Estimates for ideal, clean interfaces

| Formula | Functional | Remark | Result |
|---|---|---|---|
| Pm-3m PaIr3(111) on Cm ScAl3N4(010) [wurtzite (11-20)] | ML-estimated r2SCAN+rVV10 | this method failed a lab check: work of separation | work per unit area to separate the interface into two free surfaces 2.51 J m⁻² |
| I4<sub>1</sub>/amd yttrium disilicide (101) grown on Fm-3m holmium monotelluride (100) | ML-estimated r2SCAN+rVV10 | - | work per unit area to separate the interface into two free surfaces 1.22 J m⁻² |
| Pmmn Cu<sub>3</sub>Al(100) grown on F-43m gallium antimonide (111)B | ML-estimated r2SCAN+rVV10 | this method failed a lab check: work of separation | work per unit area to separate the interface into two free surfaces 1.37 J m⁻² |
| Pm-3m VTc(111) grown on Im-3m potassium(111) | ML-estimated r2SCAN+rVV10 | - | work per unit area to separate the interface into two free surfaces 1.27 J m⁻² |
| CoAl(110) on MoO2(−101) (tugarinovite structure) | ML-estimated r2SCAN+rVV10 | this method has passed no lab check, and failed one on pairs that react | reversible work per unit area to separate the interface into two free surfaces 2.14 J m⁻² |
| Pnma TiB(001) on Pnnm RuSb2(110) | ML-estimated r2SCAN+rVV10 | this method failed a lab check: work of separation | work per unit area to separate the interface into two free surfaces 2.35 J m⁻² |
| Pnma HfSi(210) on I41md NbAs(001) | ML-estimated r2SCAN+rVV10 | - | work per unit area to separate the interface into two free surfaces 3.57 J m⁻² |
| P6<sub>3</sub>/mmc technetium(0001) grown on I4/mcm dinickel boride (101) | ML-estimated r2SCAN+rVV10 | - | work per unit area to separate the interface into two free surfaces 4.89 J m⁻² |